TiTaNb2 (Fm-3m), (210) surface | ML-PBEsol | E_vac − EF: 3.97 eV